Estimates, from a fitted model

Columns: ML-estimated thermal conductivity [W m⁻¹ K⁻¹]; ML-estimated Young's modulus [GPa]; ML-estimated formation enthalpy [eV per atom]; ML-estimated volume per atom [Å³]
NbFeAl, 9 224 -0.33 14.52
Bi4Mn7Se13, 1.1 51 -0.59 24.4
Ba3O14RbScTb6, 1.4 146 -3.54 15.89
CoTe6N [No. 204], 1.5 47.3 0.07 27.0
Gd2.95Ba0.05Al5O12, 7.5 261 -3.63 11.11
VNiBi, 4.6 107 -0.08 17.98
Tb6WO12 [No. 148], 2.2 187 -3.58 13.81
RbTi3FeO8, 2.6 130 -2.85 13.27